Surrogate-model predictions

compound & space group & case & method & result \\
\hline
periclase (MgO) & - & single Fe atom replacing Mg and an interstitial Na atom on neighbouring sites & estimated HSE06 & binding energy evaluated at the valence band's top -0.82 eV \\
HfO2 & Pca21 & C interstitial paired with a K interstitial & estimated HSE06 & binding energy with pair and constituents neutral 2.53 eV \\
β-Si3N4 & - & In_Si-Zr_Si pair & surrogate HSE06 & energy released by the reaction In_Si(-1) + Zr_Si(0) → In_Si–Zr_Si(-1) -0.08 eV \\
anatase TiO2 & - & complex of interstitial F and a Mn atom at an interstitial site & surrogate HSE06 & pair binding energy at total charge 0 0.35 eV \\
wurtzite AlN & P63mc & nearest-neighbour configuration of Sn substituting for Al and the Ca_Al substitutional defect & estimated HSE06 & charge-neutral pair binding energy 4.2 eV \\
zinc-blende ZnTe & - & single N interstitial directly beside Cr at an interstitial site & estimated HSE06 & binding energy, neutral complex from neutral partners 1.34 eV \\
4H-SiC & - & As-on-C substitution directly beside a single P atom replacing C & ML-predicted HSE06 & binding energy (positive if they attract) (between neutral defects) -0.5 eV \\
diamond cubic Si & Fd-3m & single Fe atom replacing Si adjacent to a single Cl interstitial & ML-predicted HSE06 & charge-neutral pair binding energy 0.88 eV \\
α-Al2O3 & - & Co_i-Co_i complex & ML-estimated HSE06 & pair binding energy (Co_i(0) + Co_i(0) → Co_i–Co_i(0)) 1.18 eV \\
diamond-cubic Ge & Fd-3m & C on Ge's site next to H on Ge's site & ML-predicted HSE06 & binding energy at E_F = mid-gap -0.35 eV \\
zinc-blende ZnS & F-43m & Al on Zn's site next to Na on Zn's site & ML-HSE06 & binding energy (Fermi level at the valence band's top) 0.52 eV \\
hafnon, HfSiO4 & - & interstitial Cu beside Sn at a Si site & ML-predicted HSE06 & binding energy (positive if they attract) (Sn_Si(0) + Cu_i(+1) → Sn_Si–Cu_i(+1)) 0.25 eV \\
bixbyite Sc2O3 & - & 1NN complex of Sn substituting for Sc with substitutional B on the Sc site & ML-predicted HSE06 & complex binding energy for total charge -2 0.57 eV \\
rhombohedral LaAlO3 & - & Zr_La substitutional defect as a nearest neighbour of the Sb_Al substitutional defect & ML-estimated HSE06 & binding energy (positive if they attract) (Fermi level at the conduction band's bottom) 0.55 eV \\
crystalline InGaZnO4, with Ga and Zn ordered in rows & - & complex of a Ga atom occupying an O site and a vacancy on the Ga site & ML-predicted HSE06 & Fermi-level-dependent binding energy at mid-gap 6.34 eV \\
c-In2O3 & - & N on O's site next to Se on O's site & ML-HSE06 & binding energy (positive if they attract) (Fermi level at the host's own trapped hole's level) -3.4 eV \\
In0.5Ga0.5As, with In and Ga in alternate (001) planes (the real alloy is mostly random) & - & single La atom replacing Ga adjacent to the Li_i defect & ML-estimated HSE06 & complex binding energy for total charge +1 0.16 eV \\
Hf0.5Zr0.5O2 in hafnia's polar orthorhombic form, with Hf and Zr in alternate (001) planes & - & Cu_i defect directly beside a single Mg atom replacing Zr & ML-predicted HSE06 & binding energy of the -3 complex 0.17 eV \\
wurtzite GaN & P63mc & O on N's site next to Zr on Ga's site & ML-predicted HSE06 & binding energy (positive if they attract) (O_N(+1) + Zr_Ga(+1) + 2 e⁻ → O_N–Zr_Ga(0)) -0.15 eV \\
hexagonal BN & - & nearest-neighbour configuration of substitutional C on the B site and a single Cd atom replacing B & surrogate HSE06 & fixed-charge binding energy for C_B(0) + Cd_B(-1) → C_B–Cd_B(-1) 0.59 eV \\
wurtzite BeO & - & P_O substitutional defect in the first coordination shell of the Na_i defect & ML-estimated HSE06 & stabilization energy of the pair in P_O(0) + Na_i(+1) → P_O–Na_i(+1) 0.41 eV \\
α-quartz SiO2 & - & Sr_Si-F_i pair & estimated HSE06 & binding energy, neutral complex from neutral partners 2.3 eV \\
wurtzite ZnO & - & silicon in place of one oxygen atom beside a chlorine atom occupying an oxygen site & ML-predicted HSE06 & binding energy for E_F pinned at mid-gap 0.17 eV \\
β-Ga2O3 & C2/m & Ca on Ga's site next to Si on Ga's site & ML-HSE06 & complex binding energy for total charge 0 0.56 eV \\